Output of a DFT surrogate for real and hypothetical materials (not first-principles results).

Crystal; Symmetry; System; Theory; Remark; Result
PaCu3O6; R3, #146; -; ML-r²SCAN+U; -; energy separation to the next conduction band of the same spin 0.17 eV
ZnPdY3; P2_1/m, #11; -; ML-DFT (r2SCAN); -; solar energy absorption of an opaque layer 41.4 %
Ag3PdLa4; Pmm2, #25; -; ML-DFT (r2SCAN); -; absorptive part ε_2 of the complex permittivity for 633 nm light 11.3
C18H17Cl2BrO5; P1, #1; -; ML-r²SCAN+rVV10; -; ratio of bulk modulus to shear modulus 2.37
NiMgHf2S5; Pm, #6; -; ML-DFT (r2SCAN); -; estimated direct-gap volume deformation potential a_V 1.00 eV
Ru4Cu6Ga9Sc3Y6; P-6m2, #187; -; ML-DFT (r2SCAN); -; volume-specific absorption cross-section σ_abs/V of a small sphere in H₂O (400–700 nm) 17.4 μm²/μm³
InCuI4; I-4, #82; -; ML-r²SCAN + spin-orbit coupling; -; CB spin-splitting coefficient α 0.1765 eV Å
NaMgPO4; P63; -; ML-DFT (r2SCAN); -; transverse contraction ratio 0.275
V3Si2; P4/m, #83; neutral vanadium vacancy, at the V-rich extreme; ML-DFT (r2SCAN); -; unrelaxed formation energy E_f 2.92 eV
Ca8Gd12Te5Mo2Ru3; P1, #1; -; ML-DFT (r2SCAN); -; single-crystal elastic constant C11 80 GPa
Ti2NbGa4Cu3Pd2; Cmmm; -; ML-DFT (r2SCAN); -; daylight transmission at 10 nm thickness 22.8 %
Ru7Sr2O18; P-1, #2; -; ML-PBEsol+U; -; electronic part of the polarisability (α_el) 62.7 Å³ per formula unit
Al0.625Ga0.375As0.8125P0.1875/Ga0.625In0.375P, pseudomorphic on GaAs(001); -; -; ML-HSE06 + spin-orbit coupling; -; estimated band gap of In0.375Ga0.625P 1.96 eV
Au2IrIn2Zn4; P-62m, #189; -; ML-DFT (r2SCAN); -; v_t 1.59 km/s
CuNi2Sc; P4/mmm, #123; -; ML-DFT (r2SCAN); -; volume-specific absorption cross-section σ_abs/V of a small sphere in H₂O (400–700 nm) 11.4 μm²/μm³
HfW2/In2AsP(001) interface; -; -; ML-r²SCAN with HSE06 band edges; this method failed a lab check; Φ_Bp 0.83 eV
Ru5Zn5Zr2Mg5Hf3; P3m1, #156; -; ML-DFT (r2SCAN); -; atomization energy per atom with SOC 4.08 eV/atom
UGa6O12; R-3, #148; -; ML-DFT (r2SCAN); -; intensity of the strongest IR band 4403 km/mol
Hf14.7Ca10.5Zr7.8Mg5.8O61.2 glass; -; -; ML-r²SCAN with HSE06's shift; "a learned potential made the glass; this method failed a lab check"; refractive index at 633 nm 1.974
(010)-oriented NiMg2Se3 surface; Immm, #71; -; ML-r²SCAN+U; -; height of occupied surface states above the valence-band maximum (VBM) 0.166 eV
K2P3; Fddd; -; ML-r²SCAN+rVV10; -; E_coh per atom 3.02 eV/atom
Mg3CoIr3Pt3Rh5; F-43m; -; ML-DFT (r2SCAN); -; transverse contraction ratio 0.302
CuIrCaGe2; I-4m2, #119; -; ML-DFT (r2SCAN); -; reflectivity at 450 nm 35.9 %
CuZn(110)/La-terminated La2SiO5(010) interface; -; -; ML-r²SCAN+rVV10; this method failed a lab check; work of adhesion (capped at twice the metal surface energy) 0.82 J/m^2
Ba2MgGe2B2Pt7Rh6; P4/mmm, #123; -; ML-DFT (r2SCAN); -; reflectivity at 450 nm 53.7 %
Ni2Ta3; R-3, #148; -; ML-DFT (r2SCAN); -; Debye temperature θ_D from the average phonon frequency 295 K
PbMnHf2Sr6O14; P-1, #2; -; ML-r²SCAN+U; -; bulk modulus 135 GPa
MnZn2Cu5NiGe2; Ima2; -; ML-DFT (r2SCAN); -; electron spin polarisation at ε_F -7 %
RuAg3O4; P4_122, #91; -; ML-r²SCAN shifted to the HSE06 gap; -; photon energy at which the direct absorption coefficient reaches 10 μm⁻¹ 1.91 eV
CaSnPt2O6; P63/m; -; ML-hybrid DFT (HSE06); -; cell volume per atom 13.2 A^3/atom
AuAl2; P63/mmc; -; ML-DFT (r2SCAN); -; Debye temperature θ_D from the average phonon frequency 381 K
Fm-3m ZrN(100) on Cc Cu2SiS3(010); -; -; ML-r²SCAN+rVV10; -; interface dipole barrier -2.61 eV